# Surrogate-model predictions for possibly hypothetical materials

* Sr3Ta2CaO9 [P-3m1]: ML-r2SCAN+U hole effective mass in the ab plane 2.1 mₑ
* SmIn3H4S4 [P-6, #174]: ML-r2SCAN meta-GGA hole effective mass in the ab plane 1.6 mₑ
* ZnCoF6 [P-31c, #163]: ML-r2SCAN+U hole effective mass in the ab plane 10 mₑ
* NaSrB9O15 [R3c]: ML-r2SCAN meta-GGA hole effective mass in the ab plane 16 mₑ
* Zn4OBr6 [P4_2/nmc, #137]: ML-r2SCAN+U hole effective mass in the ab plane 2.1 mₑ
* LaVO4 [I4_1/a, #88]: ML-r2SCAN meta-GGA hole effective mass in the ab plane 2.5 mₑ
* RbInSnF6 [P312]: ML-r2SCAN meta-GGA hole effective mass in the ab plane 6 mₑ
* Ge3S2Se [P3m1, #156]: ML-r2SCAN+rVV10 hole effective mass in the ab plane 0.6 mₑ
* Cs3NaAg2H6 [P-3m1, #164]: ML-r2SCAN meta-GGA hole effective mass in the ab plane 1.4 mₑ
* K2BaCr2O8 [R-3m, #166]: ML-r2SCAN meta-GGA hole effective mass in the ab plane 3 mₑ
* Li3BaMnN3 [R-3, #148]: ML-r2SCAN meta-GGA hole effective mass in the ab plane 7 mₑ
* AgTa(PO4)2 [P-3m1, #164]: ML-r2SCAN meta-GGA hole effective mass in the ab plane 6 mₑ